Learned estimates of DFT results (not calculations)

formula	space group	system	functional	remark	result
Ge2BAs	R3m	-	ML-r2SCAN	-	ΔEf 0.07 eV atom⁻¹
Ti4Nb3Pd	Pmmm	(013) surface	ML-r2SCAN	-	workfunction 4.25 eV
melt-quenched amorphous Ag₀.₃₃Si₀.₁₃Sb₀.₂₁Se₀.₃₃	-	-	ML-r2SCAN+rVV10	a learned potential made the glass	ρ 6.24 g/cm3
β-(Al₀.₃₇₅Ga₀.₆₂₅)₂O₃/β-Al₀.₇₅In₀.₅Ga₀.₇₅O₃ heterojunction, (2̄01) orientation, at the in-plane lattice constant of β-Al₀.₅Ga₁.₅O₃	-	-	an ML model of a dielectric-dependent hybrid + SOC	this method failed a lab check	valence-band offset (β-Al₀.₇₅Ga₁.₂₅O₃ minus β-Al₀.₇₅In₀.₅Ga₀.₇₅O₃) -0.46 eV
trigonal SrWON₂	P3₁	-	ML-rev-vdW-DF2	-	predicted VBM–CBM gap 0.95 eV
rhombohedral Sc₁₂AgSb₇F₄	R3	-	ML-r2SCAN	-	shear modulus of elasticity 37.5 GPa
CrP₂ on an O-terminated diamond(001) substrate	-	-	ML-r2SCAN with HSE06 band edges	this method failed a lab check	electron Schottky barrier 3.00 eV
triclinic Sc₂Tl₆Cd₅Te₁₁	P1̄	-	ML-r2SCAN	-	predicted VBM–CBM gap 1.28 eV
melt-quenched amorphous Si₀.₁₆Sb₀.₁₃S₀.₇₁	-	-	ML-r2SCAN+rVV10	a learned potential made the glass	Young modulus 13.3 GPa
Mn3Rh5	Cmmm	-	ML-PBEsol	-	room-temperature resistivity 22.4 μΩ-cm
cubic CdTe(110)/hexagonal TaB₂(0001)	-	-	ML-r2SCAN+rVV10	this method failed a lab check	work of separation 2.21 J m-2
Li2Cr2(PO4)3	P-1	-	ML-HSE06	-	predicted VBM–CBM gap 0.48 eV
triclinic NbOs₂Br₄F₉	P1̄	-	ML-r2SCAN+rVV10	-	ΔEf -1.88 eV atom⁻¹
hexagonal YGa₂(0001)/cubic AlAs(110)	-	-	ML-r2SCAN+rVV10	this method failed a lab check	work of separation 2.04 J m-2
monoclinic BaPbSrO₂I₂	Cm	-	ML-HSE06	-	predicted VBM–CBM gap 3.93 eV
cubic Cd₃ZnS₄	P4̄3m	Vac(Cd) center, in the growth that favours it most	ML-r2SCAN+rVV10 with HSE06 band edges	further charges may be stable	ΔHf (EF = E_VBM + Eg/2) 2.06 eV
melt-quenched amorphous Zn₀.₆P₀.₂W₀.₂O₁.₇	-	-	ML-r2SCAN+rVV10	a learned potential made the glass	Young modulus 60 GPa
SnGeF8	P213	(302) surface	ML-r2SCAN+rVV10	-	surface energy γ 0.37 J m-2
melt-quenched amorphous lanthanum aluminum oxynitride (Al/(La+Al) = 0.12, N/(N+O) = 0.5)	-	-	ML-r2SCAN with HSE06's shift	a learned potential made the glass; this method failed a lab check	predicted Tauc band gap 2.72 eV
trigonal ZrS₂(0001) grown on orthorhombic Sb₂Se₃(100), fit 2	-	-	ML-r2SCAN+rVV10 with HSE06 band edges	-	valence-band offset (ZrS₂ minus Sb₂Se₃) -1.14 eV
Hf2N2S	P-3m1	Al on Hf's site	ML-r2SCAN with HSE06 band edges	further charges may be stable	(-/0) defect level above the top of the valence band 0.00 eV
K2AsOF5	I4mm	-	ML-r2SCAN0	-	static εr 5.07
cubic SrTiO₃(100) grown on cubic CdS(110)	-	-	ML-r2SCAN+rVV10 with HSE06 band edges	-	valence-band offset (SrTiO₃ minus CdS) -1.20 eV
orthorhombic TlCuUSe₃	Cmcm	-	ML-r2SCAN+rVV10	-	hole effective mass 4.0 mₑ
amorphous Ge41Ag23S30Zn6	-	-	ML-r2SCAN+rVV10	a learned potential made the glass	energy of formation ΔEf -0.06 eV atom⁻¹
K3TiF6	P-1	(10-1) surface, from the bulk band edges	ML-r2SCAN+U	-	ionization potential (IP) 2.86 eV
cubic ScAuSn(110) grown on monoclinic InGa₃N₄(010) [wurtzite (11-20)]	-	-	ML-r2SCAN+rVV10 with HSE06 band edges	-	valence-band offset (ScAuSn minus InGa₃N₄) 1.94 eV
triclinic AgIn₈(PF₆)₇F₆(101) slab	P1	from the bulk band edges	ML-r2SCAN	-	ionization potential (IP) 6.80 eV
amorphous Si0.8In0.2O1.63N0.18 on GaN	-	-	ML-r2SCAN with hybrid band edges	a learned potential made the glass; this method failed a lab check	electron barrier height 1.71 eV
melt-quenched amorphous Ge₀.₂₃Si₀.₃₆Se₀.₁₉S₀.₂₂	-	-	ML-r2SCAN	a learned potential made the glass	static relative permittivity 11.0
413 MAX phase AlTi₄N₃(0001)/orthorhombic AlO₂H(100)	-	-	ML-r2SCAN+rVV10	this method failed a lab check	work of separation 1.42 J m-2
Zn4SSe3	R3m	-	ML-r2SCAN+rVV10	-	mean linear CTE at 300 K 7.3 ppm/K